Rough figures, taken from calculations and perturbed at random

| Crystal | Symmetry | System | Functional | Remark | Binding energy (positive if they attract) (Fermi level at mid-gap) [eV] |
|---|---|---|---|---|---|
| monoclinic hafnium oxide | P2$_1$/c | interstitial fluorine atom adjacent to hafnium-site lutetium | approximate HSE06 | Lu_Hf–F_i can rearrange into a lower defect; F_i can rearrange into a lower defect | 0.13 |